Estimates, from a fitted model

For each compound: ML-estimated bandgap [eV]; ML-estimated volume per atom V₀ [Å³]; ML-estimated characteristic Debye temperature [K]; ML-estimated linear thermal expansion coefficient [10⁻⁶/K]
Mo<sub>3</sub>TiS<sub>8</sub>, 0.99 17.82 343 10
CoTl<sub>6</sub>Te<sub>2</sub>O<sub>10</sub>, 2.22 16.94 190 17
HfSc<sub>2</sub>S<sub>5</sub>, 1.67 20.8 341 10
Cd<sub>0.97</sub>Al<sub>0.03</sub>O, 2.64 13.05 334 13
InCe<sub>4</sub>AsS<sub>9</sub>, 1.98 24.0 269 12
Eu<sub>2</sub>As<sub>3</sub>S<sub>6</sub>N<sub>3</sub>F<sub>22</sub>, 2.93 16.69 193 23
Ir<sub>2</sub>ZnCu<sub>2</sub>S<sub>6</sub>O, 0.70 16.27 293 9
SiClO (Pmmn), 6.03 21.7 250 20